Estimates for ideal, clean interfaces

Within surrogate r2SCAN+rVV10, Im-3m V(110) on F-43m InAs(100) (remark: this method failed a lab check: work of separation) is found to have an ideal work of separation of 2.9 J m⁻².
Within surrogate r2SCAN+rVV10, Ga(010) on V2C(111) (ζ-Fe2N structure) (remark: this method has passed no lab check, and failed one on pairs that react) is found to have an ideal work of separation of 3.1 J m⁻².
a Ti3B4(001) (Immm)/Nb3Sn(110) (Pm-3n) stack was studied in surrogate r2SCAN+rVV10, where its ideal work of separation equals 4 J m⁻².
Within surrogate r2SCAN+rVV10, a RuAl(110) (Pm-3m)/B6P(10-11) (R-3m) stack (remark: this method failed a lab check: work of separation) is found to have an ideal work of separation of 4.5 J m⁻².